Approximate values: calculated results with some random noise added.

For a substitutional Hf impurity at the In site neighboring an O monovacancy in c-In₂O₃, the (+1/+2) level relative to the valence band maximum expected from approximate r²SCAN is about 1.49 eV.
Estimated acceptor ionization energy (-1/0) for a C monovacancy neighboring a C monovacancy in 4H-SiC (approximate r²SCAN): 2.08 eV.
The approximate HSE06 value of the metastable (+7/+8) level's depth below the conduction band minimum for a substitutional C impurity at the O site neighboring an O monovacancy in bixbyite In₂O₃ (remark: C_O–v_O(+8) may not be converged; the host may rearrange around C_O–v_O(+8)) is about 1.56 eV.
Here the metastable (+2/+3) level relative to the valence band maximum for a substitutional Lu impurity at the Hf site neighboring a substitutional S impurity at the O site in monoclinic HfO₂ (No. 14) (remark: a level of Lu_Hf–S_O may be missing) is given by approximate HSE06 as 2.50 eV.
The conduction band offset of MgBr₂ with respect to HfS₂ for monolayer MgBr₂ stacked on monolayer HfS₂, according to approximate r2SCAN+rVV10 with HSE06 band edges, is 2.71 eV.
For a substitutional Zn impurity (Al or Ga site) at the AlN/GaN(0001) interface (2.85 x 10^14 cm^-2), the approximate r²SCAN energy relative to the main interface site (Ga site, third atomic layer of GaN) is -0.01 eV.
System: a solid solution of iodine in aluminum at a temperature of 500 K; functional: approximate r²SCAN; GB segregation energy at the energetically preferred site: -2.1 eV.
Estimated acceptor ionization energy (-1/0) for N on Se's site next to Nb on W's site in 2H-WSe2 (P63/mmc) (approximate HSE06): about 0.01 eV.
For a solid solution of zirconium in molybdenum at a temperature of 500 K, the grain-boundary segregation free energy ΔG_seg expected from approximate r²SCAN is about -0.59 eV.
What does approximate HSE06 give for the pairing energy for Fermi level in the middle of the gap (> 0 is attractive) of a substitutional Al impurity at the Zn site neighboring a Zn monovacancy in wurtzite ZnO? about 1.3 eV.
The valence band offset of Bi₂OS₂ with respect to BN that approximate r2SCAN+rVV10 with HSE06 band edges assigns to Bi₂OS₂(001)/c-BN(100) is about 0.28 eV.
If you need the three-dimensional migration energy for Co migration by the interstitial mechanism in LaAlO3 (R-3c, rhombohedral, charge 0, unpaired electrons: 1), approximate r²SCAN gives 1.48 eV.
The short answer is that the approximate HSE06 partitioning energy (bulk Ge minus bulk Si) for Na as an interstitial at the interface of Ge on Si(001) (1.69×10¹⁴ per cm²) is about -0.2 eV.
[approximate HSE06+SOC] The conduction band offset of AlN with respect to In₀.₁₂₅Al₀.₆₈₇₅Ga₀.₁₈₇₅N for the In₀.₁₂₅Al₀.₆₈₇₅Ga₀.₁₈₇₅N/AlN heterojunction, strained to AlN (0001) is about 1.34 eV.
With approximate HSE06, the (+3/+4) level relative to the valence band maximum for C on N's site next to C on N's site in wurtzite AlN (P63mc) (remark: C_N–C_N(+4) may not be converged; C_N–C_N(+3) may not be converged) is about 0.61 eV.
